Properties predicted by machine learning for possibly hypothetical materials.

[ML-r2SCAN+U] Ca3MgMnCu3O12 (space group Fd-3m): magnitude of the spin polarisation of the Fermi-level density of states = 86.0 %
[ML-r²SCAN] Ba4CdPt5Rh7 (space group P-1): real part of the relative permittivity at 633 nm = -5.9
[ML-r²SCAN] B2Pd3AuGa4 (space group P-4m2): Im ε_inter at ħω = 5 eV = 7.29
[ML-r²SCAN] Ca2Ni3PtAs4 (space group P-4m2): degree of spin polarization of the current = 16 %